Estimates from a network trained on simulations for known or invented materials

We ran ML-HSE06 hybrid DFT on Ga4TaO8 in C2/m and found that its electronic contribution to the dielectric constant is 4.06.
When Sr2NpO2N2 in I4/mmm is calculated with ML-HSE06 hybrid DFT, the electronic contribution to the dielectric constant is 5.94.
We ran ML-r2SCANh on monoclinic HgPbO2 in C2/m, #12 and found that its electronic contribution to the dielectric constant is 5.26.
When Ta2O5 in Imma is calculated with ML-r2SCAN meta-GGA, the ε∞ (r2SCAN) is 4.65.
We ran ML-PBEsol+U, on the structure from r2SCAN+U on monoclinic FeTi6NbO16 in C2/m, #12 and found that its electronic contribution to the dielectric constant is 7.87.
We ran ML-r2SCAN meta-GGA on tetragonal Sr3CaMn2O5S2 in I-4m2, #119 and found that its electronic contribution to the dielectric constant is 4.74.
When Li8MgCdO6 in Imm2 is calculated with ML-HSE06 hybrid DFT, the electronic contribution to the dielectric constant is 3.01.
We ran ML-r2SCAN meta-GGA on monoclinic Ag2P2S6 in C2/m, #12 and found that its ε∞ (r2SCAN) is 6.03.
We ran ML-HSE06 hybrid DFT on triclinic ordered Cs0.25Rb0.75I in P-1, #2 and found that its electronic contribution to the dielectric constant is 2.74.
We ran ML-HSE06 hybrid DFT on trigonal Cs2SrSb4O12 in P3m1, #156 and found that its electronic contribution to the dielectric constant is 3.22.
We ran ML-r2SCAN and r2SCAN+rVV10 on monoclinic SiGaSe2 in Cm, #8 and found that its electronic contribution to the dielectric constant is 7.05.
We ran ML-HSE06 hybrid DFT on monoclinic Ca2MgGe3O9 in P2_1, #4 and found that its electronic contribution to the dielectric constant is 2.94.
When monoclinic ordered Cd1.75Hg0.25GeS4 in P2_1/c, #14 is calculated with ML-HSE06 hybrid DFT, the electronic contribution to the dielectric constant is 5.37.
We ran ML-HSE06 hybrid DFT on KNaIrF6 in P312 and found that its electronic contribution to the dielectric constant is 2.00.
When Sr5Ga4SnSe2S10 in Imm2 is calculated with ML-HSE06 hybrid DFT, the electronic contribution to the dielectric constant is 5.63.
We ran ML-HSE06 hybrid DFT on rhombohedral ordered Rb0.5Na1.5CdI4 in R3c, #161 and found that its electronic contribution to the dielectric constant is 3.28.
When tetragonal ordered SnTe0.4S1.6 in P-4, #81 is calculated with ML-r2SCAN meta-GGA, the ε∞ (r2SCAN) is 6.53.
We ran ML-HSE06 hybrid DFT on trigonal BaGeIrO6 in P312, #149 and found that its electronic contribution to the dielectric constant is 4.73.
We ran ML-r2SCAN and r2SCAN+rVV10 on rhombohedral ordered Sr0.5Ca0.5O in R-3m, #166 and found that its electronic contribution to the dielectric constant is 3.49.
We ran ML-r2SCAN meta-GGA on orthorhombic Ti2O(PO4)2 in Cmce, #64 and found that its electronic contribution to the dielectric constant is 3.86.
We ran ML-r2SCAN meta-GGA on PtSnS4 in P-3m1 and found that its ε∞ (r2SCAN) is 9.4.
We ran ML-HSE06 hybrid DFT on Na5Cr3F14 in P21/c and found that its electronic contribution to the dielectric constant is 2.10.
We ran ML-r2SCAN and r2SCAN+rVV10 on Cd2SeS in P3m1 and found that its electronic contribution to the dielectric constant is 5.91.
We ran ML-r2SCAN meta-GGA on tetragonal Y2Hf2O5Se2 in I4/mmm, #139 and found that its electronic contribution to the dielectric constant is 5.13.
We ran ML-HSE06 hybrid DFT on rhombohedral DyPS3 in R32, #155 and found that its electronic contribution to the dielectric constant is 5.38.
When tetragonal LiPb2IO6 in I4/mmm, #139 is calculated with ML-r2SCAN meta-GGA, the ε∞ (r2SCAN) is 4.91.
We ran ML-r2SCAN meta-GGA on hexagonal Ba3Ta6Ti4O26 in P-62m, #189 and found that its electronic contribution to the dielectric constant is 5.00.
We ran ML-HSE06 hybrid DFT on Tl2GeTe3 in P21/m and found that its electronic contribution to the dielectric constant is 13.4.
When cubic PoSe2 in Fm-3m, #225 is calculated with ML-r2SCAN meta-GGA, the electronic contribution to the dielectric constant is 19.8.
When orthorhombic Li6Mg2MnS6 in Cmcm, #63 is calculated with ML-HSE06 hybrid DFT, the electronic contribution to the dielectric constant is 3.93.
We ran ML-r2SCAN and r2SCAN+rVV10 on triclinic C14H8Br6 in P-1, #2 and found that its electronic contribution to the dielectric constant is 3.36.